Estimated by a model fitted to DFT

Calculations on Cd(0001)/Mo₂N(100) with ML-estimated r2SCAN+rVV10 (remark: this method has passed no lab check, and failed one on pairs that react) yield a W_sep of 1.84 J m-2.
Calculations on Ru(0001)/TaN-terminated Ta₂N(112̄1) with ML-estimated r2SCAN+rVV10 (remark: this method has passed no lab check, and failed one on pairs that react) yield a W_sep of 5.06 J m-2.
Calculations on cubic C(100)/rhombohedral Sb₂Te₃(0001) with ML-estimated r2SCAN+rVV10 yield a W_sep of 0.59 J m-2.
Calculations on orthorhombic V₆Si₅(011)/hexagonal MnAs(101̄0) with ML-estimated r2SCAN+rVV10 yield a W_sep of 2.21 J m-2.
Calculations on monoclinic Ir₄Si₅(100)/rhombohedral BaSnF₆(112̄0) with ML-estimated r2SCAN+rVV10 (remark: this method failed a lab check: work of separation) yield a W_sep of 0.45 J m-2.
Calculations on tetragonal Ti₅Te₄(100)/B2 TmTl(110) with ML-estimated r2SCAN+rVV10 yield a W_sep of 1.15 J m-2.
Calculations on Fm-3m HgPo(100) on P3121 Te(10-10) with ML-estimated r2SCAN+rVV10 (remark: this method failed a lab check: work of separation) yield a W_sep of 0.35 J m-2.
With ML-estimated r2SCAN+rVV10, we obtain for tetragonal HfSiS(001)/zinc-blende BN(100) (remark: this method failed a lab check: work of separation) a W_sep of 2.07 J m-2.
Calculations on Fm-3m Pd(110) on Pnma Sb2Se3(101) with ML-estimated r2SCAN+rVV10 (remark: this method failed a lab check: work of separation) yield a W_sep of 2.42 J m-2.
With ML-estimated r2SCAN+rVV10, we obtain for I4/m Ti5Se4(110) on Pm-3m MgPd(100) a W_sep of 1.66 J m-2.
Calculations on hexagonal TaSi₂(101̄0)/cubic ZrRu(110) with ML-estimated r2SCAN+rVV10 yield a W_sep of 4.37 J m-2.
Calculations on I-42m Cu2CdGeTe4(001) on Fm-3m SnTe(100) with ML-estimated r2SCAN+rVV10 yield a W_sep of 0.5 J m-2.
Calculations on P-6m2 LiPd(10-11) on P63/mmc Hf(10-11) with ML-estimated r2SCAN+rVV10 yield a W_sep of 3.06 J m-2.
With ML-estimated r2SCAN+rVV10, we obtain for rhombohedral RbHoSe₂(101̄4)/MoSi2-type OsAl₂(110) a W_sep of 1.09 J m-2.
Calculations on CsCl-type PrMg(111)/cubic SrTl(111) with ML-estimated r2SCAN+rVV10 yield a W_sep of 1.99 J m-2.
With ML-estimated r2SCAN+rVV10, we obtain for monoclinic SrBi₂O₄(100)/cubic PbSe(100) a W_sep of 0.32 J m-2.